Machine-learning estimates, not calculations

[ML-HSE06] alpha-quartz SiO2 (space group P3221), Be_Si substitutional defect directly beside substitutional O on the Si site (remark: shallow levels aren't counted): -2/-4 thermodynamic level (from VBM) = 6.57 eV
[ML-predicted HSE06] monoclinic ZrO2, nearest-neighbor pair of a H_i interstitial and a Ba_Zr substitution: binding energy (attraction positive) for Ba_Zr(-2) + H_i(-1) → Ba_Zr–H_i(-3) = 0.13 eV